| Compound | Theory | Remark | Formation energy E_f [eV per atom] |
|---|---|---|---|
| non-crystalline SiC0.214N0.571 (ρ = 2.972 g/cm³) | ML-r2SCAN+rVV10 | a learned potential made the glass | -0.4 |
| non-crystalline silicon aluminum zinc oxide (Si0.52Al0.26Zn0.22O1.65) | ML-r2SCAN+rVV10 | a learned potential made the glass | -2.8 |